We used a machine-learned model to estimate what the named method would give for every value below; these are not calculations or measurements. Some random noise has been added.

The short answer is that the ML-r2SCAN meta-GGA dopant segregation energy for Nb at an interstitial site where a-Sc0.9Hf0.1O1.55 meets Si(001) (remark: an idealized interface; a learned potential made the glass) is 0.14 eV.
Within ML-HSE06 hybrid DFT, the interstitial detachment energy (cost of moving the added interstitial far from the cluster, all species neutral) for the complex formed when the Ni_i defect joins a cluster of three Se substituted next to a vacancy in diamond-cubic Ge (Fd-3m) comes to about 1.4 eV.
Going by ML-HSE06 hybrid DFT, the association energy (neutral pair from neutral constituents, energy released on pairing) for Pt in an interstitial position adjacent to O at a substitutional site in Ge should be about 2.0 eV.
The short answer is that the ML-r2SCAN meta-GGA work of separation after relaxation for an interface holding 12.5 atoms of S per square nanometre between K(110) and YB6(111) (remark: not checked against measurements) is 0.5 J m-2.
This section concerns the defect in diamond-cubic germanium made by adding an extra Zr atom between lattice sites to a complex of one vacancy and three Sn on adjoining lattice sites, whose trapping energy (energy released when the neutral cluster binds one more neutral interstitial) in ML-HSE06 hybrid DFT is 1.9 eV.
As for Co on Ge's site next to Fe on Ge's site in zinc-blende SiGe (F-43m, an ordered alloy), the complex binding energy (positive = bound) for neutral pair from neutral constituents with ML-HSE06 hybrid DFT comes out at 0.43 eV.
Q: What is the ML-HSE06 hybrid DFT E_bind (neutral pair from neutral constituents, positive = bound) for the Alᵢ-Fᵢ associate in tetragonal strontium titanium oxide? A: about 4.4 eV.
In the case of substitutional S on the Si site at the interface of SiGe(001) with an overlayer of a-Ti0.6Zn0.4O1.6 (remark: an idealized interface; a learned potential made the glass), the minimum segregation energy (interface minus semiconductor interior, at the most favourable site) from ML-r2SCAN meta-GGA is -1.41 eV.
The relaxed separation work obtained with ML-r2SCAN+rVV10 for Al(001) deposited over 0.83 ML of F on HfC(110) (remark: this method has passed no lab check, and failed one on pairs that react) is 3.63 J m-2.
Estimated binding energy (positive if they attract) (between neutral defects) for a vacancy of Be next to interstitial Au in wurtzite BeO (P63mc) (ML-HSE06 hybrid DFT): about 8.07 eV.
